# ML estimates for materials that may not exist (not first-principles results)

formula, space group, functional, remark, result
Nb2KCl11, "P-1, #2", ML-r2SCAN+rVV10, -, hole effective mass m_h* 6.9 mₑ
La2ErGaB3Ir2, P63/mmc, ML-DFT (r2SCAN), -, formation enthalpy -0.73 eV/atom
HfNaRbS3, "P212121, #19", ML-r2SCAN+rVV10, -, estimated VBM–CBM gap 2.40 eV
"PdSn4 contact to Si(100), with interfacial Ge", -, ML-r2SCAN with HSE06 band edges, this method failed a lab check, electron injection barrier 0.57 eV